# Values estimated by a neural network for materials that may not exist (not calculations)

Sc₃Zn₄Al [P4/mmm, #123]
functional: ML-r²SCAN
permittivity at 633 nm (ε1): -0.8

ThTiSi₃ [P6₃/mmc, #194]
functional: ML-r2SCAN+rVV10
density: 6.55 g/cm³

Y₂Ni₂Mg [C2/c, #15]
functional: ML-r²SCAN
density: 5.31 g/cm³

Rb₃Ba₂NpTe₆ [C2/m, #12]
functional: ML-r2SCAN+rVV10
distance to the next valence band of its spin: 0.016 eV